A fitted model's guesses for known or invented materials.

Calculations on the SrZr<sub>x</sub>Ti<sub>1−x</sub>O<sub>3</sub> (x = 0.25)/LaAl<sub>x</sub>Lu<sub>1−x</sub>O<sub>3</sub> (x = 0.5) interface, coherently strained to (001)-oriented BiInO<sub>3</sub> with an ML model of a dielectric-dependent hybrid + spin-orbit coupling (remark: this method failed a lab check) yield an electron barrier from the first layer into the second of 2.86 eV.
With ML-r2SCAN, we obtain for the (100) surface of NaNbO3 in C2/c an ionization energy of 5.80 eV.